Surrogate-model predictions

## zinc-blende GaAs (space group F-43m), Si on Ga's site next to Ti on Ga's site
surrogate HSE06 hybrid DFT results
binding energy (positive if they attract) (Si_Ga(+1) + Ti_Ga(0) → Si_Ga–Ti_Ga(+1)): 0 eV

## ZnTe (space group F-43m), O on Te's site next to Zr on Zn's site
estimated HSE06 hybrid DFT results
binding energy (positive if they attract) (O_Te(0) + Zr_Zn(+2) → O_Te–Zr_Zn(+2)): 0.31 eV

## 4H-silicon carbide (space group No. 186), Li_i-Bi_Si complex
ML-HSE06 hybrid DFT results
binding energy (positive if they attract) (Bi_Si(-1) + Li_i(+1) → Bi_Si–Li_i(0)): 0.97 eV

## monoclinic hafnium oxide (space group No. 14), Li_i-Cu_i complex
estimated HSE06 hybrid DFT results
binding energy (positive if they attract) (between neutral defects): 1.39 eV

## rhombohedral lanthanum aluminate (space group No. 167), Cr_i-Se_O complex
ML-estimated HSE06 hybrid DFT results
binding energy (positive if they attract) (Se_O(0) + Cr_i(+3) → Se_O–Cr_i(+3)): 0.48 eV

## germanium (Ge), C_Ge-Au_Ge complex
ML-HSE06 hybrid DFT results
binding energy (positive if they attract) (Au_Ge(0) + C_Ge(0) → Au_Ge–C_Ge(0)): 0.25 eV

## monoclinic zirconia, O_i-La_Zr complex
ML-estimated HSE06 hybrid DFT results
binding energy (positive if they attract) (La_Zr(-1) + O_i(-2) → La_Zr–O_i(-3)): 0.16 eV

## β-gallium oxide, Mo_Ga-Be_Ga complex
ML-predicted HSE06 hybrid DFT results
binding energy (positive if they attract) (Be_Ga(-1) + Mo_Ga(+2) → Be_Ga–Mo_Ga(+1)): 0.97 eV

## gallium nitride (GaN), V_N-F_N complex
ML-predicted HSE06 hybrid DFT results
binding energy (positive if they attract) (F_N(0) + v_N(+1) → F_N–v_N(+1)): 0.74 eV

## CuAu-type InGaAs2, N_i-N_i complex, ordered alloy phase
ML-HSE06 hybrid DFT results
binding energy (positive if they attract) (Fermi level at the valence band's top): 1.33 eV

## disilicon dinitride oxide (Si2N2O) (space group No. 36), Sn_Si-S_N complex
ML-estimated HSE06 hybrid DFT results
binding energy (positive if they attract) (S_N(+1) + Sn_Si(0) → S_N–Sn_Si(+1)): 0.14 eV

## alpha-quartz germanium dioxide (space group No. 152), Te_O-Hf_Ge complex
ML-HSE06 hybrid DFT results
binding energy (positive if they attract) (Hf_Ge(+1) + Te_O(+3) → Hf_Ge–Te_O(+4)): 1.54 eV